tetragonal Be4MnSe5 [I-4, no. 82]
functional: ML-HSE06, on the structure from r²SCAN+rVV10, of the electrons alone, at long wavelengths
optical birefringence: 0.006

cubic KHgCl3 [Pm-3m, no. 221]
functional: ML-r²SCAN and r²SCAN+rVV10
optical birefringence: 0.007